Estimates, from a fitted model

For each compound: ML-estimated band gap [eV]; ML-estimated Debye characteristic temperature [K]; ML-estimated atomic volume [Å³]
SnSb0.2Bi1.8S4: 1.0, 198, 25
BaCs2GeS4: 3.7, 164, 32
Na0.08Ag1.92PdO2: 0.51, 199, 13.6
BaLi2SiSe4 (space group I-42m): 3.2, 231, 25
Na4Fe3BiSe7: 0.8, 206, 23
Na4Hf2Te2CO14: 3.9, 422, 12.4
Ca2CeTl2S7: 1.8, 222, 25
Al0.1In0.9As: 0.62, 250, 27
Sn2H18C6S: 4.3, 223, 11.0
BaTlAsO4: 3.9, 238, 17.6
Lu0.43Tb0.57VO4: 3.6, 409, 13.3
SrSnS2: 2.0, 240, 26
Zn3P: 1.2, 305, 18.0
CrBi2Br2O11: 2.7, 239, 14.8
LiCoVO4 (space group Pnma): 2.2, 521, 10.6
Nd4Te3Se6: 0.70, 213, 27